Task: estimate the ML-r2SCAN and r2SCAN+rVV10 result for Cs2Ba3Ag2Sb2Se10 (space group Cmc21).
Answer: electronic permittivity 6.4